Formula; Functional; Remark; Work of separation [J/m²]
cubic Sc2O3(100)/cubic CaSe(100) interface; ML-r2SCAN+rVV10; this method failed a lab check; 1.08
C2/m Nb2Se(100) on Ia-3 La2O3(110); ML-r2SCAN+rVV10; this method failed a lab check; 1.11
tetragonal La2Pd2O5(100)/orthorhombic PdP2O6(210) interface; ML-r2SCAN+rVV10; this method failed a lab check; 1.46
fcc Al(100)/tetragonal MnF2(100) interface; ML-r2SCAN+rVV10; this method failed a lab check; 0.72
rhombohedral InGaZnO4(11-20)/cubic ScPtSb(110) interface; ML-r2SCAN+rVV10; this method failed a lab check; 1.70
ilmenite-type CaSnO3(01-12)/monoclinic V2O5(001) interface; ML-r2SCAN+rVV10; this method failed a lab check; 0.44
GaSe(0001) (P63/mmc)/cubic Na2Se(110) interface, fit 3; ML-r2SCAN+rVV10; this method failed a lab check; 0.21
cubic SrTe(100)/cubic PtSn2(110) interface, fit 2; ML-r2SCAN+rVV10; this method failed a lab check; 0.55
cubic BeS(110)/hexagonal Sr3GaN3(0001) interface; ML-r2SCAN+rVV10; this method failed a lab check; 1.06
defect chalcopyrite ZnIn2Se4(100)/kesterite Cu2ZnSnS4(100) interface; ML-r2SCAN+rVV10; this method failed a lab check; 1.36
α-Cr2O3(01-12)/cubic GaAs(100) interface; ML-r2SCAN+rVV10; this method failed a lab check; 1.04
cubic CoSi2(111)/cubic BeS(110) interface; ML-r2SCAN+rVV10; this method failed a lab check; 0.61
half-Heusler LiAlSi(110)/SiO2(100) (P41212) interface; ML-r2SCAN+rVV10; this method failed a lab check; 2.43
cubic KMgF3(100)/P-AuBr(001) interface; ML-r2SCAN+rVV10; this method failed a lab check; 0.26
cubic Rb2Se(110)/hexagonal V2AlC(0001) interface; ML-r2SCAN+rVV10; this method failed a lab check; 1.41
B2 HoRh(111)/monoclinic Cu2GeS3(010) interface; ML-r2SCAN+rVV10; this method failed a lab check; 2.77
I-42m Cu2CdSiTe4(001) on P63/m LaBr3(10-11); ML-r2SCAN+rVV10; this method failed a lab check; 0.23
cubic LaMg(100)/fcc Ag(100) interface; ML-r2SCAN+rVV10; this method failed a lab check; 2.01
F-43m SiC(110) on F-43m ZnTe(111)B; ML-r2SCAN+rVV10; this method failed a lab check; 1.39
γ′-Cu3Al(100)/cubic BaTe(100) interface; ML-r2SCAN+rVV10; this method failed a lab check; 0.84
AuCu3-type TmIn3(100)/cubic PtSn2(110) interface; ML-r2SCAN+rVV10; this method failed a lab check; 1.67
fcc Au(100)/anti-Ruddlesden-Popper Ca4P2O(001) interface; ML-r2SCAN+rVV10; this method failed a lab check; 1.54
cubic LiBr(100)/hexagonal SrAs(10-10) interface; ML-r2SCAN+rVV10; this method failed a lab check; 0.64
tetragonal Si3Ge(112) [diamond structure (110)]/cubic CeO2(110) interface, fit 2; ML-r2SCAN+rVV10; this method failed a lab check; 2.41
orthorhombic TiP2S6(100)/cubic Rb2O(111) interface, fit 2; ML-r2SCAN+rVV10; this method failed a lab check; 0.49
trigonal CaMg2As2(0001)/β-Ba2TiO4(001) interface, fit 2; ML-r2SCAN+rVV10; this method failed a lab check; 0.88
Pnma LaInO3(110) on Fm-3m Au(100), fit 2; ML-r2SCAN+rVV10; this method failed a lab check; 1.16
Fdd2 Ba3P4(010) on F-43m CdSe(110); ML-r2SCAN+rVV10; this method failed a lab check; 0.76
cubic LaRh2(100)/monoclinic LuTaO4(010) interface; ML-r2SCAN+rVV10; this method failed a lab check; 1.41
cubic BAs(110)/rhombohedral AlF3(0001) interface; ML-r2SCAN+rVV10; this method failed a lab check; 0.81
I41/amd YSi2(001) on Cmc21 SrBi2Ta2O9(100), fit 2; ML-r2SCAN+rVV10; this method failed a lab check; 2.35
orthorhombic Nb3B4(001)/tetragonal CdSnAs2(100) interface; ML-r2SCAN+rVV10; this method failed a lab check; 2.81